Surrogate-model predictions for real and hypothetical materials (not simulated directly):

Crystal, Symmetry, Method, Remark, Predicted band gap with SOC [eV]
Pt3In2Bi, "Cmcm, #63", ML-r2SCAN, -, 0.00
rubidium hexafluoroantimonate, "R-3, #148", ML-HSE06, -, 7.68
LaCaVO2, "Cmcm, #63", ML-r2SCAN, -, 0.04
K4Al2AsP, "P-6m2, #187", ML-HSE06, -, 0.47
InBi(AsO4)2, I-4m2, ML-r2SCAN, -, 2.87
CsKFe2Br8, "P-1, #2", ML-r²SCAN+U+rVV10, -, 2.14
SmGaO3, "C2/c, #15", ML-HSE06, 4f levels left out, 5.26
AuBe2GaTe4, "I-42m, #121", ML-HSE06+D3, -, 1.39
NaKGeF6, "P321, #150", ML-HSE06, -, 8.58
Y15GaMo8O48, "Cm, #8", ML-HSE06, -, 4.28
Sr2Pt4P3, "I-4m2, #119", ML-r2SCAN, -, 0.00
gadolinium polonide, "Fm-3m, #225", ML-r²SCAN+rVV10, -, 0.00
TiGeO4, "Pna21, #33", ML-r2SCAN, -, 2.65
Mg21Mn8CrO30, "P-1, #2", ML-r²SCAN+rVV10, -, 1.11
TlLaTe2, "Fm-3m, #225", ML-HSE06, -, 1.09
In2GeSe2, "Cc, #9", ML-r²SCAN+rVV10, -, 0.31